crystal  space group  method  remark  result
non-crystalline Ni-Zr-Hf (35 at.% Zr and 7 at.% Hf, balance Ni)  -  ML-r2SCAN  a learned potential made the glass  density 8.5 g/cm³
Ca7Mn(O2)8  P1  ML-HSE06  -  predicted band gap 3.0 eV
CdRu on amorphous SiO2  -  ML-r2SCAN  a learned potential made the glass; this method failed a lab check  effective work function 3.8 eV
PaZn5  F-43m  ML-r2SCAN  -  shear modulus 52 GPa